Estimates for ideal, clean interfaces

Crystal, Functional, Remark, Work of separation [J/m^2]
Sc(0001)/monazite-structured LaPO4(010) interface, ML-r2SCAN+rVV10, this method failed a lab check: a work of adhesion's change between two substrates, 1.11
Im-3m Fe(110) on Fm-3m PbSe(111), ML-r2SCAN+rVV10, this method failed a lab check: work of separation, 0.78
I-42d MgSiAs2(101) on Pm-3m UO3(100), ML-r2SCAN+rVV10, -, 1.08
NiGe(101) [Pnma]/Li3Sb(111) [Fm-3m] junction, ML-r2SCAN+rVV10, this method failed a lab check: work of separation, 1.54